{"compound": "tetragonal Ba2SnO4 (001) covered by hexagonal BeO (10-10)", "method": "ML-r2SCAN+rVV10", "interface dipole potential step ΔV [eV]": 2.49}
{"compound": "Rb4BaGa12HgSb14P4", "space_group": "I-43m", "method": "ML-HSE06 hybrid DFT", "volume [Å³/atom]": 29.1}
{"compound": "Cu2GeO3", "space_group": "Imm2", "method": "ML-r2SCAN meta-GGA", "real part of the relative permittivity at 633 nm": 4.9}
{"compound": "Fe2Cu3Ni7Rh3", "space_group": "Imm2", "method": "ML-r2SCAN meta-GGA", "energy width ΔE of the hyperbolic window [eV]": 0.000}
{"compound": "LaPd2In", "space_group": "P63/mmc", "method": "ML-r2SCAN meta-GGA", "ħω_p (max) [eV]": 5.23}
{"compound": "B2O2(O2)", "space_group": "Immm", "system": "at 300 K", "method": "ML-r2SCAN meta-GGA", "phonon frequency below which 50% of the heat is carried [cm^-1]": 160}
{"compound": "La2SmP2O", "space_group": "C2/m", "method": "ML-r2SCAN meta-GGA", "phonon free energy at 600 K [meV per atom]": -146}
{"compound": "FePd3Pt4", "space_group": "I4/mmm", "method": "ML-r2SCAN meta-GGA", "interconnect figure of merit ρλ [×10⁻¹⁶ Ω m²]": 9.4}
{"compound": "Mg4In4Ga", "space_group": "I4/mmm", "method": "ML-r2SCAN meta-GGA", "solar absorptance of an opaque sample [%]": 12.1}
{"compound": "Rh3O2F5", "space_group": "Immm", "system": "300 K", "method": "ML-r2SCAN+U", "median lifetime of the phonons responsible for heat conduction [ps]": 21.5}
{"compound": "Y3Ga2Al", "space_group": "Pnma", "method": "ML-r2SCAN meta-GGA", "mean imaginary part of the interband dielectric function from 800 to 2500 nm": 32.4}
{"compound": "Pb2SiSe4", "space_group": "P21/c", "system": "selenium antisite on the silicon site", "method": "ML-HSE06 hybrid DFT", "remark": "further charges may be stable", "E_CBM - E(0/−) [eV]": 1.07}
{"compound": "wurtzite-stannite Cu2MgSiS4", "system": "hydrogen interstitial", "method": "ML-r2SCAN, against HSE06's band edges", "energy separation between the deepest defect level and the nearest band edge [eV]": 1.35}
{"compound": "Hf2MnCrF11", "space_group": "P21/c", "method": "ML-r2SCAN+U", "volume [Å³/atom]": 14.0}
{"compound": "Sc6MgFe2", "space_group": "Immm", "method": "ML-r2SCAN meta-GGA", "ħω_p (max) [eV]": 1.83}
{"compound": "BaZnCu2", "space_group": "R-3m", "method": "ML-r2SCAN meta-GGA", "lowest bare plasma energy over all polarisations [eV]": 3.05}